Estimated by a model fitted to DFT

AgMg(110) on HfO2(−111) (baddeleyite structure) | surrogate r2SCAN+rVV10 (remark: this method failed a lab check: a work of adhesion's change between two substrates) | ideal work of separation: 0.86 J/m²